Calculated results with some random noise added

Q: What does approximate HSE06 give for the F_O-V_O complex in rutile (titanium(IV) oxide) (remark: sensitive to the host's soft mode)?
A: The association energy for F_O⁰ + V_O⁰ ⇌ (F_O–V_O)⁰ (positive if bound) is -0.02 eV.

Task: estimate the approximate HSE06 result for Zr on Y's site next to a vacancy of O in cubic Y2O3 (Ia-3).
Answer: association energy for Zr_Y¹⁺ + V_O²⁺ ⇌ (Zr_Y–V_O)³⁺ (positive if bound) -0.25 eV

Task: estimate the approximate HSE06 result for the V_Si-F_i complex in diamond cubic elemental silicon.
Answer: association energy for V_Si⁰ + F_i¹⁺ ⇌ (V_Si–F_i)¹⁺ (positive if bound) 2.05 eV

Task: estimate the approximate HSE06 result for C on N's site next to C on Si's site in beta-Si3N4 (P63/m).
Answer: donor ionization energy (1+/0) 4.65 eV